Rough figures, taken from calculations and perturbed at random.

For the zinc–gallium complex (Zn$_{\mathrm{Al}}$–Ga$_{\mathrm{Al}}$) in AlN, the approximate DFT (r2SCAN) transition level above valence band (+1/0) is about -0.2 eV.
For the segregation energy (from the interior of Ge) of substitutional Se on Ge or Si sites at the Ge/Si(001) interface (0.84×10¹⁴ cm⁻²), approximate DFT (r2SCAN) yields about -0.03 eV.
Question: For the heterojunction formed by GaP on (001)-oriented Si, what is the valence band offset (GaP less Si) in approximate DFT (r2SCAN)? Answer: about -0.58 eV.
Note that the approximate PBE0 transition level above valence band (+1/0) for the vacancy–nitrogen complex (V$_{\mathrm{O}}$–N$_{\mathrm{O}}$) in alpha-quartz GeO$_{2}$ (P3$_{1}$21) (remark: N_O–v_O(+1) has rearranged away from the named sites; N_O–v_O(0) has rearranged away from the named sites) is about 3.61 eV.
Approximate DFT (r2SCAN) unrelaxed work of separation for HfO$_{2}$ with a MoTi overlayer (remark: a learned potential made the glass): about 3.32 J/m².
For zirconium hopping between interstitial positions in ordered crystalline ZnGaInO$_{4}$ (q = +4) (remark: In r2SCAN a form with the displaced host atom further from the guest, or the host further rearranged, lies up to 0.9 eV below the lowest compact form), the upper bound on the migration barrier (in all three dimensions) at the approximate DFT (r2SCAN) level of theory is 2.05 eV.
If approximate DFT (r2SCAN) is used for S migration by the vacancy mechanism in La2O3 (P-3m1, hexagonal, on O's site, paired with a vacancy of O, charge 0) (remark: At the highest saddle the closed shell isn't the lowest electronic state; In r2SCAN a state with 2 unpaired electrons is lower at the lowest form or the saddle, and no path was calculated in it), the resulting upper bound on the migration barrier (in all three dimensions) is 3.4 eV.
As for bromine hopping between interstitial positions in diamond-cubic C (q = +1), the migration barrier (in all three dimensions) with approximate DFT (r2SCAN) comes out at about 5.92 eV.
Property: migration barrier (along [0 0 1]); system: iron hopping between interstitial positions in polar orthorhombic HfO$_{2}$ (q = 0, unpaired electrons: 2); approximate hybrid DFT (HSE06) value: 1.4 eV.
For B for Si in plane 3 (site 1, with 4 Si as neighbours) at a contact of amorphous Co0.50Si0.50 on Si, sample 4, the shift of the electron barrier at the approximate r2SCAN (VASP, relaxed) level of theory is about 0.55 eV.
For substitutional Sn on the Ga or In site at the In$_{0.25}$Ga$_{0.75}$N/GaN(0001) heterointerface (2.85×10¹⁴ cm⁻²), the segregation energy (from the interior of In0.25Ga0.75N) expected from approximate DFT (r2SCAN) is about 0.12 eV.
We consider interstitial Br at the Si$_{0.5}$Ge$_{0.5}$/Si(110) interface (1.19×10¹⁴ cm⁻²) (remark: another sort of site lies lower; the alloy is an ordered stand-in), for which the approximate hybrid DFT (HSE06) segregation energy (from the interior of Si) is about -0.2 eV.
In the approximate r2SCAN+rVV10 with HSE06 band edges description of the BaAu$_{2}$P$_{4}$ (001)/LaNbO$_{4}$ (010) heterointerface, the conduction offset (film less substrate) is about -0.75 eV.
With exchange and correlation described by approximate hybrid DFT (HSE06), the segregation energy (from the interior of InP) for Ge in place of Ga or In at the interface of In0.5Ga0.5As on InP(001) (1.43×10¹⁴ per cm²) is about -0.2 eV.
The approximate hybrid DFT (HSE06) data give the energy relative to the main interface site (in place of In, in the first atomic layer of InP) for Fe in place of Al or In at the interface of In0.5Al0.5As on InP(001) (1.43×10¹⁴ per cm²) as 0.03 eV.
The table lists the approximate r2SCAN+rVV10 with HSE06 band edges hole barrier for the RhSi (110)/BaSrTi$_{2}$O$_{6}$ (100) [perovskite (110)] interface (remark: this method failed a lab check: a barrier's change between two metals on one substrate) as 3.05 eV.
